Output of a DFT surrogate for real and hypothetical materials (not calculations):

We ran ML-r²SCAN+rVV10 on P12H28N6NiS2 (P-1, no. 2) and found that its electron effective mass m* is 9 m_0.
When CaZnBr4 (I41/a) is calculated with ML-r²SCAN+rVV10, the electron effective mass m* is 0.4 m_0.
We ran ML-DFT-r2SCAN on ZnGa2Se3S (P1, no. 1) and found that its electron effective mass m* is 0.19 m_0.
When Ba6SiO8 (F-43m, no. 216) is calculated with ML-HSE06 with spin-orbit coupling where it matters, over all directions, the electron effective mass m* is 0.5 m_0.
We ran ML-DFT-r2SCAN on RbTlGaAlS4 (C2/c, no. 15) and found that its electron effective mass m* is 0.9 m_0.
When the silver magnesium tin sulfide Ag2MgSnS4 (P1, no. 1) is calculated with ML-r²SCAN+rVV10, the electron effective mass m* is 0.23 m_0.
When Ca3GeO4Cl2 (Pnma) is calculated with ML-DFT-r2SCAN, the electron effective mass m* is 0.5 m_0.
When the sodium lithium aluminum hydride Na2LiAlH6 (P2_1/c, no. 14) is calculated with ML-DFT-r2SCAN, the electron effective mass m* is 0.5 m_0.